Surrogate-model predictions

## I4/mcm Zr2Ni(110) on Pm-3m VRh3(110)
ML-estimated r2SCAN+rVV10 results
work of interfacial separation: 5.5 J m-2

## CoSn₂(101) on top of cubic TaN(100)
ML-estimated r2SCAN+rVV10 results
work of interfacial separation: 1.7 J m-2

## Ir₃Ge₇(100) on top of TiC(100)
ML-estimated r2SCAN+rVV10 results
work of interfacial separation: 2 J m-2

## Fm-3m NbN(100) on P42/mnm MgF2(110)
ML-estimated r2SCAN+rVV10 results
remark: this method failed a lab check: work of separation
work of interfacial separation: 0.9 J m-2

## CoSn₂(110) on top of Cs₂P₃(111)
ML-estimated r2SCAN+rVV10 results
remark: this method failed a lab check: work of separation
work of interfacial separation: 0.5 J m-2

## BaBiO₃(101̄) on top of SnF₃(110)
ML-estimated r2SCAN+rVV10 results
work of interfacial separation: 1.6 J m-2

## Fm-3m Rh(100) on Fm-3m Al(110)
ML-estimated r2SCAN+rVV10 results
work of interfacial separation: 5.6 J m-2

## Fm-3m Ca(110) on Fm-3m Co2FeAl(100)
ML-estimated r2SCAN+rVV10 results
work of interfacial separation: 2.7 J m-2

## LaPt₂(100) on top of Rh(111)
ML-estimated r2SCAN+rVV10 results
work of interfacial separation: 3.4 J m-2

## MoGe₂(100) on top of YRh₂(111)
ML-estimated r2SCAN+rVV10 results
work of interfacial separation: 3.3 J m-2

## Cmcm BaPd(010) on P42/mnm MoO2(100)
ML-estimated r2SCAN+rVV10 results
work of interfacial separation: 1.5 J m-2

## hexagonal GaN(112̄0) on top of ZnGa₂S₄(100)
ML-estimated r2SCAN+rVV10 results
work of interfacial separation: 0.5 J m-2

## Ag₂SiS₃(001) on top of CoF₂(110)
ML-estimated r2SCAN+rVV10 results
work of interfacial separation: 0.5 J m-2

## hexagonal MoS₂(0001) on top of AlN(0001)A
ML-estimated r2SCAN+rVV10 results
work of interfacial separation: 0.7 J m-2

## Fm-3m Ag(100) on I4/mcm Zr2Ni(110)
ML-estimated r2SCAN+rVV10 results
work of interfacial separation: 2.7 J m-2

## Cmcm ScGe2(010) on Pbam Y4C5(100)
ML-estimated r2SCAN+rVV10 results
work of interfacial separation: 1.9 J m-2